## ZnCdSe (Zn fraction 0.1875)–InAlAs (In fraction 0.4375) heterointerface on GaSb(110)
ML-HSE06 + SOC results
remark: this method failed a lab check
conduction-band offset (In₀.₄₃₇₅Al₀.₅₆₂₅As minus Zn₀.₁₈₇₅Cd₀.₈₁₂₅Se): 0.24 eV

## ZnCdSe (Zn fraction 0.3125)–AlAsSb (Sb fraction 0.4375) heterointerface on GaAs(001)
ML-HSE06 + SOC results
remark: this method failed a lab check
conduction-band offset (AlAs₀.₅₆₂₅Sb₀.₄₃₇₅ minus Zn₀.₃₁₂₅Cd₀.₆₈₇₅Se): 0.67 eV

## ZnSe–In₀.₉₃₇₅Al₀.₀₆₂₅As₀.₅P₀.₅ heterointerface on InAs(110)
ML-HSE06 + SOC results
remark: this method failed a lab check
conduction-band offset (In₀.₉₃₇₅Al₀.₀₆₂₅As₀.₅P₀.₅ minus ZnSe): -0.20 eV

## In₀.₅Al₀.₂₅Ga₀.₂₅Sb–AlSb heterointerface on InAs(001)
ML-HSE06 + SOC results
remark: this method failed a lab check
conduction-band offset (AlSb minus In₀.₅Al₀.₂₅Ga₀.₂₅Sb): 0.27 eV

## SiGe (Ge fraction 0.84375)–SiGe (Ge fraction 0.4375) heterointerface on Si₀.₅₉Ge₀.₄₁(001)
ML-HSE06 + SOC results
remark: this method failed a lab check
conduction-band offset (Si₀.₅₆₂₅Ge₀.₄₃₇₅ minus Si₀.₁₅₆₂₅Ge₀.₈₄₃₇₅): -0.21 eV

## ZnSe–In₀.₀₆₂₅Al₀.₈₇₅Ga₀.₀₆₂₅P heterointerface on GaAs(001)
ML-HSE06 + SOC results
remark: this method failed a lab check
conduction-band offset (In₀.₀₆₂₅Al₀.₈₇₅Ga₀.₀₆₂₅P minus ZnSe): -0.22 eV

## InGaAs (In fraction 0.5625)–In₀.₈₁₂₅Ga₀.₁₈₇₅As₀.₃₁₂₅P₀.₆₈₇₅ heterointerface on In₀.₆₂₅Al₀.₃₇₅As(001)
ML-HSE06 + SOC results
remark: this method failed a lab check
conduction-band offset (In₀.₈₁₂₅Ga₀.₁₈₇₅As₀.₃₁₂₅P₀.₆₈₇₅ minus In₀.₅₆₂₅Ga₀.₄₃₇₅As): 0.23 eV

## InGaAs (In fraction 0.125)–AlGaAs (Al fraction 0.8125) heterointerface on GaAs(001)
ML-HSE06 + SOC results
remark: this method failed a lab check
conduction-band offset (Al₀.₈₁₂₅Ga₀.₁₈₇₅As minus In₀.₁₂₅Ga₀.₈₇₅As): 0.35 eV

## In0.0625Al0.9375P/In0.1875Al0.0625Ga0.75As0.8125P0.1875 on GaAs(110)
ML-HSE06 + SOC results
remark: this method failed a lab check
conduction-band offset (In₀.₁₈₇₅Al₀.₀₆₂₅Ga₀.₇₅As₀.₈₁₂₅P₀.₁₈₇₅ minus In₀.₀₆₂₅Al₀.₉₃₇₅P): 0.13 eV

## Al0.4375Ga0.5625As/Al0.875Ga0.125As0.8125Sb0.1875 on GaAs(110)
ML-HSE06 + SOC results
remark: this method failed a lab check
conduction-band offset (Al₀.₈₇₅Ga₀.₁₂₅As₀.₈₁₂₅Sb₀.₁₈₇₅ minus Al₀.₄₃₇₅Ga₀.₅₆₂₅As): -0.32 eV

## Al0.25Ga0.75As/AlAs0.5P0.5 on InP(110)
ML-HSE06 + SOC results
remark: this method failed a lab check
conduction-band offset (AlAs₀.₅P₀.₅ minus Al₀.₂₅Ga₀.₇₅As): 0.20 eV

## AlAsSb (Sb fraction 0.875)–In₀.₃₁₂₅Al₀.₆₈₇₅As₀.₁₂₅Sb₀.₈₇₅ heterointerface on GaSb(001)
ML-HSE06 + SOC results
remark: this method failed a lab check
conduction-band offset (In₀.₃₁₂₅Al₀.₆₈₇₅As₀.₁₂₅Sb₀.₈₇₅ minus AlAs₀.₁₂₅Sb₀.₈₇₅): 0.05 eV